Q: What does ML-HSE06 give for β-GeBr₄?
A: The estimated band gap is 4.23 eV.

Q: What does ML-r2SCAN+rVV10 give for amorphous Au48P26La26 oxide (remark: a learned potential made the glass)?
A: The formation energy relative to the pure elements is -2.28 eV per atom.

Q: What does ML-r2SCAN+rVV10 give for monoclinic Sc₂SnTe (0 0 1) (C2/c)?
A: The E_vac − E_F is 4.22 eV.

Q: What does ML-r2SCAN+D4 give for monoclinic CuRhS₄ (P2/m)?
A: The shear modulus is 47.3 GPa.

Task: estimate the ML-DD-RSH-CAM result for N on S's site in BaBiBS4 (C2/m) (remark: further charges may be stable).
Answer: (1-/0) defect level above the top of the valence band 1.29 eV

Task: estimate the ML-r2SCAN+rVV10 result for tetragonal CaCdSi₂P₄ (I4̄) (at 300 K).
Answer: κ_L (isotopically pure) 2.69 W/(m K)

Task: estimate the ML-r2SCAN result for amorphous ZrO₂ with an Os₃Co overlayer (remark: a learned potential made the glass).
Answer: rigid work of separation 2.29 J/m2

Task: estimate the ML-r2SCAN+rVV10 result for monoclinic Sr₃BrCl₅ (C2/m).
Answer: E_f -2.79 eV per atom